Machine-learned estimates follow: all values approximate what the named method would give, and none is a calculation or measurement. Some random noise has been added.

For reference, the ML-estimated r2SCAN minimum segregation energy (interface minus semiconductor interior, at the most favourable site) for the VB/Ge(001) heterointerface hosting a single Pd interstitial (remark: an idealized interface) is about -2.1 eV.
Density functional theory with ML-estimated r2SCAN puts the segregation energy per dopant atom for an extra Pt atom between lattice sites at the interface between Hf2Cu and SiGe(110) (remark: an idealized interface) at -2.3 eV.
Note on B on a host lattice site at the interface of Si(001) with an overlayer of AuCu3 (relaxed from COD 9013496) (remark: an idealized interface): segregation energy (best interface site versus semiconductor bulk, negative values favour pile-up) with ML-estimated r2SCAN is about -0.3 eV.
The predicted solute segregation energy (energy with the dopant at its preferred interface site less that with it in the semiconductor) for the Ga-on-Si substitution at the buried interface of TiAl2-covered Si(111) (remark: an idealized interface), using ML-estimated r2SCAN, is -1.3 eV.
According to ML-estimated r2SCAN, the interfacial segregation energy (energy at the preferred interface site, taking the semiconductor interior as zero) for C occupying one Si site sitting between the TaS2 film and the Si(001) surface (remark: an idealized interface) equals about -0.4 eV.
For reference, the ML-estimated r2SCAN dopant segregation energy (positive if the dopant prefers the semiconductor interior to every interface site) for an extra Li atom between lattice sites at the interface that Ge(001) forms with Ni2B (relaxed from COD 1511265) (remark: an idealized interface) is about -0.8 eV.
[ML-estimated r2SCAN] The interface segregation energy (referenced to the dopant inside the semiconductor, negative if the best interface site attracts it) for Al on a host lattice site at the buried interface of Ta-covered Ge(111) (remark: an idealized interface) is about 0.3 eV.
Using ML-estimated r2SCAN, we find that the segregation energy per dopant atom for interstitial Co at the interface of amorphous Si0.9Ge0.1O2 on Si(001) (remark: an idealized interface; a learned potential made the glass) is -0.90 eV.
The interface segregation energy (referenced to the dopant inside the semiconductor, negative if the best interface site attracts it) for the N-on-Ge substitution at the interface of Ge(110) with an overlayer of Lu3Si5 (remark: an idealized interface), according to ML-estimated r2SCAN, is -2.9 eV.
The ML-estimated r2SCAN functional places the segregation energy (dopant energy at the best interface site minus that inside the semiconductor) for an interstitial N atom at the interface between Rh and Si(111) (remark: an idealized interface) at -1.8 eV.
